Estimated by a model fitted to DFT

## Ga(001) (Cmce) deposited on LiO(10-12) (P63/mmc)
ML-r2SCAN+rVV10 results
remark: this method failed a lab check: work of separation
ideal work of separation: 1.2 J m-2

## YGe3(010) (Cmcm) deposited on BiCuS2(001) (Pnma)
ML-r2SCAN+rVV10 results
remark: this method failed a lab check: work of separation
ideal work of separation: 1.9 J m-2

## CaGeN2(110) (I-42d) deposited on CaWO4(001) (I41/a)
ML-r2SCAN+rVV10 results
ideal work of separation: 1.1 J m-2

## Ti(0001) coating on delafossite-structured PtCoO2(01−12)
ML-r2SCAN+rVV10 results
remark: this method has passed no lab check, and failed one on pairs that react
ideal work of separation: 5.2 J m-2

## BaTiO3(110) (P4mm) deposited on LaOF(001) (P4/nmm)
ML-r2SCAN+rVV10 results
ideal work of separation: 1.7 J m-2

## Cu3Al(100) (Pmmn) deposited on Hf(10-10) (P63/mmc)
ML-r2SCAN+rVV10 results
ideal work of separation: 3.6 J m-2

## V3S(110) (I-42m) deposited on Ta2Se(001) (P4/nmm)
ML-r2SCAN+rVV10 results
ideal work of separation: 1.2 J m-2

## TaSb2(001) (C2/m) deposited on ZnO(11-20) (P63mc)
ML-r2SCAN+rVV10 results
remark: this method failed a lab check: work of separation
ideal work of separation: 2 J m-2

## Pm-3m CsPbBr3(110) on Pnma LaInO3(001)
ML-r2SCAN+rVV10 results
ideal work of separation: 0.7 J m-2

## LiC(101) (Immm) deposited on Bi2O2Se(101) (I4/mmm)
ML-r2SCAN+rVV10 results
ideal work of separation: 0.6 J m-2

## P-4m2 HgCdTe2(100) [zincblende (110)] on I41/amd HfSiO4(101)
ML-r2SCAN+rVV10 results
ideal work of separation: 0.5 J m-2

## Be(0001) (P63/mmc) deposited on CdSe(111)A (F-43m)
ML-r2SCAN+rVV10 results
remark: this method failed a lab check: work of separation
ideal work of separation: 0.8 J m-2

## TiAl(101) (P4/mmm) deposited on TbHg(100) (Pm-3m)
ML-r2SCAN+rVV10 results
ideal work of separation: 2.8 J m-2

## YGe(010) (Cmcm) deposited on CaZrO3(100) (Pnma)
ML-r2SCAN+rVV10 results
remark: this method failed a lab check: work of separation
ideal work of separation: 1.4 J m-2

## BaO(100) (Fm-3m) deposited on Si(110) (Fd-3m)
ML-r2SCAN+rVV10 results
ideal work of separation: 1 J m-2

## Cr(100) (Im-3m) deposited on NbB2(10-11) (P6/mmm)
ML-r2SCAN+rVV10 results
ideal work of separation: 3.5 J m-2